Estimates for ideal, clean interfaces

formula; theory; remark; separation work [J m-2]
Pm-3m PrMg(110) on Fm-3m ZrN(100); surrogate r2SCAN+rVV10; -; 1.9
Cmcm ScSi(010)/P4/nmm SmSF(001) stack; surrogate r2SCAN+rVV10; this method failed a lab check: work of separation; 1.4